{"compound": "Mn-Rh-Pt-Os compound Mn4RhPtOs2", "space_group": "No. 187", "method": "ML-r²SCAN", "cohesive energy with spin-orbit coupling [eV/atom]": 5.0}
{"compound": "Ca5Rh2Y2", "space_group": "Cmce", "method": "ML-r²SCAN", "cohesive energy with spin-orbit coupling [eV/atom]": 3.5}
{"compound": "Sr2MgZrS5", "space_group": "Cmc21", "method": "ML-r²SCAN", "cohesive energy with spin-orbit coupling [eV/atom]": 4.9}
{"compound": "GeHf3Ni12Ru3Sb9", "space_group": "No. 149", "method": "ML-r²SCAN", "cohesive energy with spin-orbit coupling [eV/atom]": 4.5}
{"compound": "MgPdAs", "space_group": "F-43m", "method": "ML-r²SCAN", "cohesive energy with spin-orbit coupling [eV/atom]": 3.5}
{"compound": "AsCa3Ru2SbSn3", "space_group": "No. 12", "method": "ML-r²SCAN+rVV10", "cohesive energy with spin-orbit coupling [eV/atom]": 4.1}
{"compound": "Ba3SrLa4Ag4O12", "space_group": "P21/m", "method": "ML-r²SCAN+rVV10", "cohesive energy with spin-orbit coupling [eV/atom]": 5.6}
{"compound": "Ga-Fe-Ir compound Ga2Fe5Ir", "space_group": "No. 38", "method": "ML-r²SCAN", "cohesive energy with spin-orbit coupling [eV/atom]": 4.5}
{"compound": "Pd-Ir-In compound Pd5Ir4In", "space_group": "No. 123", "method": "ML-r²SCAN", "cohesive energy with spin-orbit coupling [eV/atom]": 4.9}
{"compound": "Ba-Au-Al compound Ba6AuAl2", "space_group": "No. 189", "method": "ML-r²SCAN", "cohesive energy with spin-orbit coupling [eV/atom]": 2.8}
{"compound": "lanthanum platinum phosphide (LaPt3P)", "space_group": "No. 129", "method": "ML-r²SCAN", "cohesive energy with spin-orbit coupling [eV/atom]": 5.7}
{"compound": "V-Fe-Co-Pt compound VFeCoPt", "space_group": "No. 47", "method": "ML-r²SCAN", "cohesive energy with spin-orbit coupling [eV/atom]": 5.0}
{"compound": "cesium rubidium tantalum sulfide (Cs2RbTaS4)", "space_group": "No. 121", "method": "ML-r²SCAN+rVV10", "cohesive energy with spin-orbit coupling [eV/atom]": 4.3}
{"compound": "BaSrZn2Si4Ir2", "space_group": "R3m", "method": "ML-r²SCAN", "cohesive energy with spin-orbit coupling [eV/atom]": 4.3}
{"compound": "Y-Bi-Zn compound Y4Bi5Zn", "space_group": "No. 123", "method": "ML-r²SCAN", "cohesive energy with spin-orbit coupling [eV/atom]": 3.4}
{"compound": "thallium rubidium bromide (TlRb4Br5)", "space_group": "No. 71", "method": "ML-r²SCAN+rVV10", "cohesive energy with spin-orbit coupling [eV/atom]": 2.9}
{"compound": "Ta6Ru3Mn", "space_group": "P21/m", "method": "ML-r²SCAN", "cohesive energy with spin-orbit coupling [eV/atom]": 7.0}
{"compound": "Ca3GaPt3SbZn", "space_group": "No. 42", "method": "ML-r²SCAN", "cohesive energy with spin-orbit coupling [eV/atom]": 4.1}
{"compound": "strontium iridium phosphide (Sr3Ir3P)", "space_group": "No. 63", "method": "ML-r²SCAN", "cohesive energy with spin-orbit coupling [eV/atom]": 4.6}
{"compound": "indium silver selenide (In2AgSe)", "space_group": "No. 63", "method": "ML-r²SCAN+rVV10", "cohesive energy with spin-orbit coupling [eV/atom]": 2.9}
{"compound": "Ir-Pt-Ag-Ga compound Ir2Pt3AgGa4", "space_group": "No. 115", "method": "ML-r²SCAN", "cohesive energy with spin-orbit coupling [eV/atom]": 4.6}
{"compound": "magnesium gold arsenide (MgAu3As2)", "space_group": "No. 2", "method": "ML-r²SCAN+rVV10", "cohesive energy with spin-orbit coupling [eV/atom]": 3.4}
{"compound": "Ho-Sn-Mo-W compound HoSn14MoW", "space_group": "No. 38", "method": "ML-r²SCAN", "cohesive energy with spin-orbit coupling [eV/atom]": 3.4}
{"compound": "BaCdO6SrW", "space_group": "No. 8", "method": "ML-r²SCAN", "cohesive energy with spin-orbit coupling [eV/atom]": 5.6}
{"compound": "Sc-Rh-Ga compound Sc4RhGa12", "space_group": "No. 229", "method": "ML-r²SCAN", "cohesive energy with spin-orbit coupling [eV/atom]": 3.8}
{"compound": "yttrium silicide (Y4Si3)", "space_group": "No. 220", "method": "ML-r²SCAN", "cohesive energy with spin-orbit coupling [eV/atom]": 5.2}
{"compound": "niobium platinum oxide (Nb2PtO5)", "space_group": "No. 12", "method": "ML-r²SCAN", "cohesive energy with spin-orbit coupling [eV/atom]": 6.3}
{"compound": "LaYGa2", "space_group": "P4/mmm", "method": "ML-r²SCAN", "cohesive energy with spin-orbit coupling [eV/atom]": 4.0}
{"compound": "cerium oxide (Ce3O4)", "space_group": "No. 223", "method": "ML-r²SCAN", "cohesive energy with spin-orbit coupling [eV/atom]": 6.6}
{"compound": "Ca-Fe-Pt compound CaFePt", "space_group": "No. 189", "method": "ML-r²SCAN", "cohesive energy with spin-orbit coupling [eV/atom]": 4.4}
{"compound": "Ca2MgCdAs2Cl2", "space_group": "P3m1", "method": "ML-r²SCAN", "cohesive energy with spin-orbit coupling [eV/atom]": 3.5}
{"compound": "BRh2", "space_group": "No. 167", "method": "ML-r²SCAN", "cohesive energy with spin-orbit coupling [eV/atom]": 5.8}